Estimated by a model fitted to DFT

crystal & symmetry & system & theory & result \\
\hline
baddeleyite-type hafnium oxide & - & Li–Fe complex (Li$_\text{Hf}$–Fe$_\text{Hf}$) & surrogate hybrid DFT (HSE06) & binding energy (positive if they attract) (Fe_Hf(0) + Li_Hf(0) → Fe_Hf–Li_Hf(0)) 0.67 eV \\
sapphire (alumina) & - & Cl–C complex (Cl$_\text{i}$–C$_\text{i}$) & ML-hybrid DFT (HSE06) & binding energy (positive if they attract) (C_i(0) + Cl_i(-1) → C_i–Cl_i(-1)) 1.58 eV \\
monoclinic HZO & Pc & Mn–Br complex (Mn$_\text{i}$–Br$_\text{O}$), ordered mixed crystal & estimated hybrid DFT (HSE06) & binding energy (positive if they attract) (between neutral defects) 1.12 eV \\
zinc blende indium phosphide & F$\bar{4}$3m & Na–vacancy complex (Na$_\text{i}$–V$_\text{In}$) & surrogate hybrid DFT (HSE06) & binding energy (positive if they attract) (v_In(-2) + Na_i(+1) → v_In–Na_i(-1)) 1.07 eV \\